These calculated values have been blurred a little, so none is exact

approximate DFT-r2SCAN gives Ge migration by the interstitial mechanism in BN in F-43m (zinc-blende, charge 0) a 3D migration barrier of 5.94 eV.
approximate DFT-HSE06 predicts that the F–Ga complex (F_O–Ga_In) in bixbyite diindium trioxide in Ia-3, no. 206 has a binding energy of the complex (energy cost of separating the pair) for Fermi level at the host's own trapped hole's level of 0.12 eV.
approximate DFT-HSE06 gives the Be–P complex (Be_C–P_C) in cubic diamond (carbon) a binding energy of the complex (energy cost of separating the pair) for Be_C′ + P_C• ⇌ (Be_C–P_C)× of 1.82 eV.
approximate DFT-r2SCAN predicts that diffusion of interstitial Ta in yttrium sesquioxide in Ia-3, no. 206 (bixbyite, +5 charge state) (remark: r2SCAN's barrier changed by -0.42 eV from the smaller supercell to the larger, so it may not be converged in the cell's size; In r2SCAN a form with the displaced host atom further from the guest, or the host further rearranged, lies up to 0.8 eV below the lowest compact form) has a 3D migration barrier of 2.18 eV.
approximate DFT-HSE06 gives the La–Y complex (La_Hf–Y_Zr) in ordered Hf0.5Zr0.5O2 in Pc, no. 7 (an ordered alloy) a binding energy of the complex (energy cost of separating the pair) for neutral pair from neutral constituents of 0.37 eV.
approximate DFT-HSE06 predicts that the Ga–Ti complex (Ga_Zr–Ti_Zr) in monoclinic zirconium(IV) oxide (remark: the host may rearrange around Ga_Zr–Ti_Zr(+1); the host may rearrange around Ga_Zr(+1)) has a binding energy of the complex (energy cost of separating the pair) for Ga_Zr• + Ti_Zr× ⇌ (Ga_Zr–Ti_Zr)• of 0.19 eV.
approximate DFT-HSE06 gives the Na–S complex (Na_Zn–S_O) in wurtzite zinc monoxide in P63mc, no. 186 (remark: a level of Na_Zn may be missing) a binding energy of the complex (energy cost of separating the pair) for Fermi energy at mid-gap of -0.2 eV.
approximate DFT-HSE06 predicts that a Si dopant on a Hf site in monoclinic hafnium(IV) oxide (remark: some electrons of Si_Hf(-2) may be the host's own) has a (-2/-1) CTL above the VBM of 4.96 eV.
approximate DFT-HSE06 predicts that the B–O complex (B_C–O_i) in 4H-carborundum has a binding energy of the complex (energy cost of separating the pair) for B_C× + O_i• ⇌ (B_C–O_i)• of 2.92 eV.
approximate DFT-HSE06 gives the Pt–Na complex (Pt_Si–Na_i) in diamond cubic elemental silicon a (0/+1) CTL above the VBM of 0.31 eV.
approximate DFT-r2SCAN gives migration of the Si_Sn–V_Sn pair in tin(IV) oxide in P42/mnm, no. 136 (rutile, -4 charge state) a migration energy (E_m) parallel to [0 0 1] of 2.57 eV.
approximate DFT-HSE06 gives a vacancy of Ge next to interstitial F in diamond-cubic Ge in Fd-3m a (-1/0) CTL above the VBM of -0.66 eV.
approximate DFT-r2SCAN predicts that Fe migration by the interstitial mechanism in InGaZnO4 in P2/m (ordered crystalline, charge +3, unpaired electrons: 5) has a migration energy (E_m) parallel to [0 1 0] of 0.81 eV.
approximate DFT-r2SCAN predicts that migration of the Zr_W–V_W pair in wolfram in Im-3m, no. 229 (bcc) has a 3D migration barrier of 1.6 eV.
approximate DFT-r2SCAN gives vacancy-mediated vanadium diffusion on the Zr sublattice in zirconium(III) nitride in Fm-3m, no. 225 (rock-salt) (remark: The lowest form has the vacancy as far from the guest as the definition allows, so they may repel, and be kept together only by the definition) a 3D migration barrier of 3.84 eV.
approximate DFT-HSE06 gives the C–F complex (C_O–F_O) in sapphire (aluminum(III) oxide) a (+1/+2) CTL above the VBM of 2.99 eV.